# Output of a DFT surrogate for real and hypothetical materials (not first-principles results)

Compound; Space group; Functional; Shear modulus [GPa]
ordered Ba0.5Ca0.5O; #62; ML-DFT (r2SCAN); 40.2
AgPtSrBa; #160; ML-r2SCAN+rVV10; 11.9
NbBMo2; #9; ML-DFT (PBEsol); 144
Ni19Mg3La6Sr2As12; #115; ML-DFT (r2SCAN); 45.0
Cr5Si4; #87; ML-DFT (r2SCAN); 91
Y2SbPO8; #3; ML-r2SCAN+rVV10; 60
MnNb6V3Fe2Co12; I-42m; ML-DFT (PBEsol); 78
Ga2Pt3Ba; #191; ML-DFT (LDA); 69
Zn2YMn; #139; ML-DFT (r2SCAN); 37.5
Bi2Pt3S2; #199; ML-DFT (PBEsol); 14.8
SnPd2SrAs; #129; ML-DFT (r2SCAN); 27.6
In4C3; #166; ML-DFT (r2SCAN); 58
CdBPS; #31; ML-r2SCAN+rVV10; 48.0
Ni4InSn7; Ia-3; ML-DFT (r2SCAN); 38.0
Ni4P3S5; #146; ML-DFT (r2SCAN); 71
Co2EuSi2; #139; ML-DFT (r2SCAN); 86